Within ML-r2SCAN+rVV10 on a learned potential's paths, migration of the S vacancy in CdInPS (Pm) (ion charge: -2, path: the easiest) is found to have an activation energy for migration of 1.48 eV.
Migration of the Nb vacancy in Nb$_4$ScSe$_8$ (P6$_3$/mmc) (path: the easiest) was studied in ML-r2SCAN+rVV10 on a learned potential's paths, where its activation energy for migration equals 2.39 eV.
Se vacancy diffusion in InRhSe3 (P2_13) (ion charge: -2, path: the easiest) was studied in ML-r2SCAN+rVV10 on a learned potential's paths, where its activation energy for migration equals 1.39 eV.
Within ML-HSE06 on a learned potential's paths, Ra hopping between interstitial positions in O$_5$Ra$_3$SSc$_2$ (P4/mmm) (ion charge: 2, path: the easiest) is found to have an activation energy for migration of 0.17 eV.
Cs migration by the vacancy mechanism in CsPF6 (Fdd2) (charge: 1, path: the easiest) was studied in ML-HSE06 on a learned potential's paths, where its activation energy for migration equals 0.50 eV.
Migration of the Hf vacancy in Hf (P6$_3$/mmc) (path: the easiest) was studied in ML-r2SCAN on a learned potential's paths, where its activation energy for migration equals 0.79 eV.
Within ML-r2SCAN on a learned potential's paths, Cl migration by the interstitial mechanism in C16H14ClNO (P21) (charge: 1, path: the easiest) is found to have an activation energy for migration of 0.59 eV.
Within ML-r2SCAN on a learned potential's paths, migration of the Mg vacancy in BaMgO$_2$ (Pnma) (ion charge: 2, path: the easiest) is found to have an activation energy for migration of 1.99 eV.
S hopping between interstitial positions in LiS$_2$SnTl (C2/m) (path: the easiest) was studied in ML-r2SCAN+rVV10 on a learned potential's paths, where its activation energy for migration equals 0.52 eV.
Within ML-HSE06 on a learned potential's paths, migration of the Hg vacancy in ordered Cd$_{0.25}$Hg$_{0.75}$Se (P-43m) (ion charge: 2, path: the easiest) is found to have an activation energy for migration of 0.86 eV.
Migration of the In vacancy in In$_3$Si (P-4m2) (path: the easiest) was studied in ML-HSE06 on a learned potential's paths, where its activation energy for migration equals 0.28 eV.
Within ML-r2SCAN+rVV10 on a learned potential's paths, migration of the Te vacancy in GeSb$_4$Te$_7$ (P-3m1) (ion charge: -2, path: the easiest) is found to have an activation energy for migration of 1.07 eV.
Within ML-HSE06 on a learned potential's paths, Ba hopping between interstitial positions in Ba$_4$O$_{12}$Te$_3$Ti (I4mm) (ion charge: 2, path: the easiest) is found to have an activation energy for migration of 0.47 eV.
Migration of the Cd vacancy in CdNa$_4$O$_3$ (P-1) (ion charge: -1, path: the easiest) was studied in ML-HSE06 on a learned potential's paths, where its activation energy for migration equals 1.22 eV.
F hopping between interstitial positions in FInO (R-3m) (ion charge: -1, path: the easiest) was studied in ML-r2SCAN on a learned potential's paths, where its activation energy for migration equals 0.68 eV.
Migration of the Al vacancy in Al$_5$C$_3$N (P6$_3$mc) (ion charge: 3, path: the easiest) was studied in ML-r2SCAN on a learned potential's paths, where its activation energy for migration equals 1.44 eV.